formula & symmetry & system & theory & result \\
\hline
SrPd6Ge & P4/mmm & - & ML-r2SCAN meta-GGA & Fermi-level DOS including spin-orbit effects 0.51 per eV per atom \\
KRbS & R3m, #160 & - & ML-r2SCAN meta-GGA & highest LO phonon frequency at Γ 232 cm-1 \\
Tl2TiBr3F & Cmmm, #65 & - & ML-r2SCAN+U+rVV10 & m*_DOS,h 8 mₑ \\
Zn8Cu2SbPd4 & P-6m2 & - & ML-r2SCAN meta-GGA & DOS(E_F) 0.30 per eV per atom \\
Pt7InAl2 & I4/mmm, #139 & - & ML-r2SCAN meta-GGA & elastic constant C11 277 GPa \\
CuYScO4 & Pnma, #62 & - & ML-r2SCAN meta-GGA & CB1–CB2 separation 0.0 eV \\
P63mc MoN(10-10) on P63mc CdS(11-20) & - & - & ML-r2SCAN+rVV10 & shortest film–substrate distance 2.3 angstrom \\
VCrNi12Bi2O21 & P422, #89 & T = 300 K & ML-r2SCAN+U & isochoric heat capacity per unit volume 3.1 MJ/(m³ K) \\
Ba2CoMgTi & P4/mmm, #123 & - & ML-r2SCAN meta-GGA & interband ε_2 at 3 eV 9 \\
Ti2MnSi2O7Br & P4bm & - & ML-HSE06 hybrid DFT & spontaneous magnetization 0.00 T \\
NaBa3US6 & R-3c & - & ML-r2SCAN+rVV10 & F_vib(1000 K) -418 meV/atom \\
thulium aluminum garnet (Tm3Al5O12) & Ia-3d, #230 & - & ML-r2SCAN+SOC & spin-splitting parameter α of the conduction band 0.000 eV Å \\